Surrogate-model predictions

## tetragonal SrTiO3 (space group I4/mcm), Ti on Sr's site next to interstitial Cu
ML-predicted HSE results
binding energy for $\mathrm{Ti_{Sr}}$[2+] + $\mathrm{Cu_{i}}$[+] -> ($\mathrm{Ti_{Sr}}$–$\mathrm{Cu_{i}}$)[3+] (positive means attraction): 0.48 eV

## hexagonal La2O3 (space group P-3m1), Sr on La's site next to Ti on La's site
estimated HSE results
binding energy for $\mathrm{Sr_{La}}$[−] + $\mathrm{Ti_{La}}$[+] -> ($\mathrm{Sr_{La}}$–$\mathrm{Ti_{La}}$)[0] (positive means attraction): 0.31 eV